Surrogate-model predictions

Compound & Space group & Case & Theory & Result \\
\hline
HfO2 & Pca21 & C on O's site next to Lu on Hf's site & estimated HSE06 & binding energy of the complex for neutral pair from neutral constituents (> 0 is attractive) 2.88 eV \\
zinc blende gallium arsenide & F$\bar{4}$3m, No. 216 & (La$_{Ga}$ + Na$_{Ga}$) complex & estimated HSE06 & binding energy of the complex for neutral pair from neutral constituents (> 0 is attractive) 0.29 eV \\
wurtzite gallium nitride & - & (La$_{Ga}$ + Mn$_{Ga}$) complex & estimated HSE06 & binding energy of the complex for (La$_{Ga}$–Mn$_{Ga}$)$^{2+}$ formed from La$_{Ga}^{0}$ + Mn$_{Ga}^{2+}$ (> 0 is attractive) 0.36 eV \\
cubic indium phosphide & F$\bar{4}$3m, No. 216 & (P$_{In}$ + Zr$_{In}$) complex & ML-HSE06 & binding energy of the complex for (P$_{In}$–Zr$_{In}$)$^{3+}$ formed from P$_{In}^{2+}$ + Zr$_{In}^{+}$ (> 0 is attractive) -0.53 eV \\
beta-silicon nitride & - & (C$_{Si}$ + Mg$_{Si}$) complex & ML-HSE06 & binding energy of the complex for E$_{F}$ at midgap (> 0 is attractive) 0.62 eV \\
rutile TiO2 & P42/mnm & C on O's site next to interstitial Na & ML-estimated HSE06 & binding energy of the complex for (C$_{O}$–Na$_{i}$)$^{-}$ formed from C$_{O}^{2-}$ + Na$_{i}^{+}$ (> 0 is attractive) 0.12 eV \\
HfZrO$_{4}$ (HZO) & Pc, No. 7 & (Ti$_{Zr}$ + Li$_{i}$) complex, an ordered alloy & surrogate HSE06 & binding energy of the complex for (Ti$_{Zr}$–Li$_{i}$)$^{+}$ formed from Ti$_{Zr}^{0}$ + Li$_{i}^{+}$ (> 0 is attractive) 0.31 eV \\
4H-silicon carbide & - & (P$_{C}$ + Na$_{i}$) complex & surrogate HSE06 & binding energy of the complex for E$_{F}$ at the CBM (> 0 is attractive) 0.05 eV \\